# Machine-learning estimates for materials that may not exist

[ML-r²SCAN+rVV10] amorphous Ta-doped ZrO2 (14 cation % Ta) (remark: a learned potential made the glass): dens. = 5.96 g/cm^3
[ML-r²SCAN+rVV10] amorphous silicon-antimony-tellurium-sulfur (21 at.% Si, 14 at.% Sb, 60 at.% Te and 5 at.% S) (remark: a learned potential made the glass): dens. = 4.73 g/cm^3
[ML-r²SCAN+rVV10] indium-lead-antimony amorphous alloy (38 at.% In, 31 at.% Pb and 31 at.% Sb) (remark: a learned potential made the glass): dens. = 7.34 g/cm^3
[ML-r²SCAN+rVV10] amorphous Zn48In28Hf24 oxide (remark: a learned potential made the glass): dens. = 7.10 g/cm^3
[ML-r²SCAN+rVV10] amorphous Bi57Cu43 oxide (remark: a learned potential made the glass): dens. = 7.67 g/cm^3
[ML-r²SCAN+rVV10] amorphous Sn59Fe25In16 oxide (remark: a learned potential made the glass): dens. = 6.40 g/cm^3
[ML-r²SCAN+rVV10] a-ITZO (In:Sn:Zn = 89:6:5) (remark: a learned potential made the glass): dens. = 6.85 g/cm^3
[ML-r²SCAN+rVV10] amorphous Si36Ge31B17P16 oxide (remark: a learned potential made the glass): dens. = 2.74 g/cm^3
[ML-r²SCAN+rVV10] amorphous aluminum-germanium-sulfur (10 at.% Al, 28 at.% Ge and 62 at.% S) (remark: a learned potential made the glass): dens. = 2.86 g/cm^3
[ML-r²SCAN+rVV10] amorphous indium-tellurium-sulfur (21 at.% In, 39 at.% Te and 40 at.% S) (remark: a learned potential made the glass): dens. = 4.93 g/cm^3
[ML-r²SCAN+rVV10] a-Zn-W-Ge-Al-O (cation ratio Zn:W:Ge:Al = 40:26:23:11) (remark: a learned potential made the glass): dens. = 5.32 g/cm^3
[ML-r²SCAN+rVV10] amorphous gallium-germanium-antimony-tellurium (13 at.% Ga, 11 at.% Ge, 12 at.% Sb and 64 at.% Te) (remark: a learned potential made the glass): dens. = 5.54 g/cm^3
[ML-r²SCAN+rVV10] a-Ge-B-Al-O (cation ratio Ge:B:Al = 65:20:15) (remark: a learned potential made the glass): dens. = 3.31 g/cm^3
[ML-r²SCAN+rVV10] amorphous Y67Si29Na4 oxide (remark: a learned potential made the glass): dens. = 4.43 g/cm^3
[ML-r²SCAN+rVV10] amorphous germanium-antimony-tellurium-selenium (21 at.% Ge, 37 at.% Sb, 37 at.% Te and 5 at.% Se) (remark: a learned potential made the glass): dens. = 5.75 g/cm^3
[ML-r²SCAN+rVV10] amorphous Al46Sr30Ti16Hf8 oxide (remark: a learned potential made the glass): dens. = 4.17 g/cm^3
[ML-r²SCAN+rVV10] amorphous Ti38Sn37Se15W10 oxide (remark: a learned potential made the glass): dens. = 5.24 g/cm^3
[ML-r²SCAN+rVV10] amorphous gallium-tellurium-sulfur (6 at.% Ga, 18 at.% Te and 76 at.% S) (remark: a learned potential made the glass): dens. = 3.08 g/cm^3
[ML-r²SCAN+rVV10] a-Hf-In-O (cation ratio Hf:In = 58:42) (remark: a learned potential made the glass): dens. = 8.42 g/cm^3
[ML-r²SCAN+rVV10] amorphous As87Mg13 oxide (remark: a learned potential made the glass): dens. = 4.03 g/cm^3
[ML-r²SCAN+rVV10] amorphous Sn67La33 oxide (remark: a learned potential made the glass): dens. = 6.40 g/cm^3
[ML-r²SCAN+rVV10] amorphous Zn52Zr21Sb18Al9 oxide (remark: a learned potential made the glass): dens. = 5.50 g/cm^3
[ML-r²SCAN+rVV10] amorphous antimony-tellurium-selenium (12 at.% Sb, 85 at.% Te and 3 at.% Se) (remark: a learned potential made the glass): dens. = 5.81 g/cm^3
[ML-r2SCAN meta-GGA] amorphous zirconium-silicon-boron (48 at.% Zr, 35 at.% Si and 17 at.% B) (remark: a learned potential made the glass): dens. = 5.40 g/cm^3